Estimates from a network trained on simulations for known or invented materials

Within ML-r2SCAN meta-GGA, melt-quenched amorphous Ca-Ti-Mg (18 at.% Ti and 9 at.% Mg, balance Ca) (remark: a learned potential made the glass) is found to have a formation energy per atom (E_form) of 0.16 eV per atom. Within an ML model of a dielectric-dependent hybrid+SOC, the BaₓSr₁₋ₓZrO₃ (x = 0.5)–SrZrO₃ heterointerface, (001) orientation, at the in-plane lattice constant of GdScO₃ (remark: this method failed a lab check) is found to have an Ec(SrZrO₃) - Ec(Ba₀.₅Sr₀.₅ZrO₃) of 0.32 eV. P4/mmm CoPt(100) on I41/amd YVO4(110) was studied in ML-r2SCAN+rVV10 with HSE06 band edges (remark: this method failed a lab check), where its Schottky barrier height for electrons equals 0.48 eV. Within ML-r2SCAN meta-GGA, Zn4Te3Se (R3m) is found to have an estimated E_gap of 1.25 eV. tetragonal Al₂InZr₂ (P4/mbm) was studied in ML-HSE06 hybrid DFT, where its estimated E_gap equals 0.00 eV. Within ML-r2SCAN+U, monoclinic CO₅SbTi (P2₁/c) is found to have a shear modulus of elasticity of 34.9 GPa. Within ML-r2SCAN+rVV10, cubic In₄SiTe₄ (Pa3̄) is found to have a lattice contribution to the thermal conductivity at 300 K (directional average, single isotope per element, r2SCAN + BTE) of 2.26 W/m·K. glassy AlBON (29.8 at.% Al, 12.8 at.% B, 44.8 at.% O and 12.6 at.% N) was studied in ML-r2SCAN meta-GGA (remark: a learned potential made the glass), where its static relative permittivity equals 7.6. Within ML-HSE06+SOC, the In₀.₂₅Al₀.₁₂₅Ga₀.₆₂₅N–In₀.₁₂₅Al₀.₆₈₇₅Ga₀.₁₈₇₅N heterointerface, (101̄0) orientation, at the in-plane lattice constant of Al₀.₁₈₇₅Ga₀.₈₁₂₅N (remark: this method failed a lab check) is found to have an Ec(In₀.₁₂₅Al₀.₆₈₇₅Ga₀.₁₈₇₅N) - Ec(In₀.₂₅Al₀.₁₂₅Ga₀.₆₂₅N) of 0.82 eV. Within ML-HSE06 hybrid DFT, a (131)-oriented monoclinic Ga₂HgS₂Se₂ surface (C2) (from the bulk band edges) is found to have an ionization potential of 6.76 eV. Within ML-r2SCAN meta-GGA, a (112̄0)-oriented hexagonal C₂SnTa₃ surface (P6₃/mmc) is found to have a work function Φ of 3.81 eV. orthorhombic Co₂Ni (Fddd) was studied in ML-GGA-PBEsol, where its resistivity ρ at 300 K equals 2.45 μΩ·cm. Within ML-r2SCAN with HSE06 band edges, the point defect Hgᵢ in orthorhombic CaHgO₇P₂ (Pmc2₁) (remark: further charges may be stable) is found to have a (+/0) CTL above the VBM of 2.66 eV. the Dy/c-BN(001) metal-semiconductor junction was studied in ML-r2SCAN meta-GGA, where its γ_int equals 0.88 J/m2. rhombohedral As₅GaNi₃O₁₄ (R3m) was studied in ML-HSE06 hybrid DFT, where its estimated E_gap equals 4.32 eV. Within ML-HSE06 hybrid DFT, the point defect S(P) in rhombohedral Al₂AsP (R3m) (remark: further charges may be stable) is found to have a (0/-) CTL above the VBM of 2.27 eV. Within ML-r2SCAN meta-GGA, glassy magnesium silicon lanthanum oxide (Si/(Mg+Si+La) = 0.23, La/(Mg+Si+La) = 0.08) (remark: a learned potential made the glass) is found to have a formation energy per atom (ΔEf) of -2.98 eV per atom. a (011)-oriented orthorhombic calcium gallium sulfide surface (Cccm) (from the bulk band edges) was studied in ML-HSE06 hybrid DFT, where its ionization potential equals 7.18 eV. Within ML-r2SCAN meta-GGA, amorphous Si47B42Hf11 oxide (remark: a learned potential made the glass) is found to have a static relative permittivity of 4.60. Within ML-r2SCAN meta-GGA, amorphous Mg57Al28Sb15 oxide (remark: a learned potential made the glass) is found to have an estimated E_gap (incl. tail states) of 3.28 eV. orthorhombic InS₄ScZn (Imma) was studied in ML-r2SCAN meta-GGA, where its static dielectric constant ε0 equals 14.8. ScCu2Ga on H-terminated diamond(111) was studied in ML-r2SCAN with HSE06 band edges (remark: this method failed a lab check), where its Schottky barrier height for electrons equals 4.56 eV. Within an ML model of a dielectric-dependent hybrid+SOC, the β-(AlₓGa₁₋ₓ)₂O₃ (x = 0.375)–β-(InₓGa₁₋ₓ)₂O₃ (x = 0.125) heterointerface, (001) orientation, at the in-plane lattice constant of β-Al₀.₇₅In₀.₅Ga₀.₇₅O₃ (remark: this method failed a lab check) is found to have an Ev(β-Al₀.₇₅Ga₁.₂₅O₃) - Ev(β-In₀.₂₅Ga₁.₇₅O₃) of 0.01 eV. Within ML-r2SCAN+rVV10, monolayer SnSe on Rh(111) is found to have a rigid work of separation of 2.00 J/m2. Within ML-HSE06+SOC, the GaAs₁₋ₓPₓ (x = 0.1875)–AlₓGa₁₋ₓAs (x = 0.375) heterointerface, (001) orientation, at the in-plane lattice constant of GaAs (remark: this method failed a lab check) is found to have an Ev(GaAs₀.₈₁₂₅P₀.₁₈₇₅) - Ev(Al₀.₃₇₅Ga₀.₆₂₅As) of 0.16 eV. Within ML-r2SCAN and HSE06, monoclinic Al₃CrMg₂S₈ (P2₁) is found to have a static dielectric constant ε0 of 8.3. a (001)-oriented triclinic BeGe₂O₇Sr₂ surface (P1̄) was studied in ML-r2SCAN meta-GGA, where its ionization potential equals 5.81 eV. cubic F₃MnSn (P2₁3) was studied in ML-r2SCAN+U, where its incompressibility equals 33.5 GPa. I4/mcm CoSn2(100) on I41/amd Sn(110) was studied in ML-r2SCAN+rVV10 (remark: this method failed a lab check), where its interfacial work of separation equals 1.29 J/m2. Within ML-r2SCAN+rVV10 with HSE06 band edges, W(110) on Ta3N5(110) (pseudobrookite structure) is found to have a Schottky barrier height for electrons of 0.35 eV. Within ML-HSE06 hybrid DFT, the point defect Ni(Sc) in rhombohedral B₂BiO₆Sc (R3̄) (remark: further charges may be stable) is found to have a (0/-) CTL above the VBM of 0.51 eV. Within ML-r2SCAN meta-GGA, tetragonal Cl₃IK₃LaO (P4/nmm) is found to have an estimated E_gap of 4.08 eV.